Approximate values from a learned model for possibly hypothetical materials.

H-terminated diamond(100) covered by TaB2; ML-r²SCAN with HSE06 band edges (remark: this method failed a lab check); electron barrier: 4.91 eV
Zr3O3C5 [P63/mmc]; ML-PBEsol; bulk modulus: 220 GPa
Li5Nb5WO18 [P1], neutral V_{O}, O-rich regime; ML-r2SCAN; formation energy: 5.26 eV
Lu5Si9N17 [P-42m]; ML-r²SCAN and HSE06; electronic permittivity: 4.74
YTi3Cu8 [R3m]; ML-r2SCAN; formation energy: -0.10 eV per atom
LaPt2 on ZnTe(001); ML-r2SCAN; interface energy: -0.03 J/m²
La2O2S [Pnnm], (021) surface; ML-r²SCAN+rVV10; surface energy: 0.94 J/m²
Y2C2Te (11-2) surface [C2/m]; ML-RPBE; adsorption energy of OH by RPBE: -1.34 eV
Ca2SmAl2BiO8 [Cmcm]; ML-r2SCAN; mean electron effective mass: 0.83 electron masses
Mg3BeS4 [I-42m], temperature: 300; ML-r²SCAN+rVV10; mean lattice thermal conductivity with one isotope of each element at 300 K by the Boltzmann equation in r2SCAN: 22.7 W/(m K)
InSeI (indium selenide iodide) [F222]; ML-r²SCAN+D4; formation energy: -0.65 eV per atom
Si5Mo [Cmmm], (111) surface; ML-r²SCAN+rVV10; work function: 4.56 eV